Output of a DFT surrogate for possibly hypothetical materials

Formula  Symmetry  Functional  sub-gap reflectivity R
tetragonal CrZrNbO$_{6}$  P4$_{2}$nm  ML-HSE06  0.148
Al2BiNa3O6  C2/m, #12  ML-HSE06  0.096
trigonal Ca$_{2}$NiPdRuO$_{11}$  P-31c  ML-HSE06  0.194
orthorhombic Fr$_{6}$Na$_{3}$Sr$_{6}$Ga$_{3}$As$_{14}$  Pna2$_{1}$  ML-r2SCAN and r2SCAN+rVV10  0.223
trigonal Ca$_{10}$Ti$_{3}$Nb$_{8}$Cd$_{2}$O$_{38}$  P-3m1  ML-HSE06  0.131
tetragonal CrMnNbO$_{6}$  P4$_{2}$nm  ML-HSE06  0.191
orthorhombic BaCdTe$_{2}$  Pnma  ML-HSE06  0.208
triclinic Ti$_{2}$Zn$_{6}$GaSbO$_{12}$  P-1  ML-HSE06  0.140
SrBr2  P42/mnm  ML-HSE06  0.0623
monoclinic CaGaF$_{5}$  C2/c  ML-r²SCAN  0.0298
orthorhombic MgBeF$_{4}$  Cmcm  ML-PBEsol+U  0.0266
monoclinic Sr$_{2}$FeV$_{2}$O$_{8}$(OH)  P2$_{1}$/m  ML-HSE06  0.101
orthorhombic Mg$_{3}$ScTl$_{2}$ZnInTe$_{8}$  Fdd2  ML-r2SCAN and r2SCAN+rVV10  0.226
FrMnAtO6  P312  ML-HSE06  0.109
orthorhombic LaOSe  Cmce  ML-HSE06  0.178
trigonal SrFeRuSi$_{6}$  P312  ML-HSE06  0.393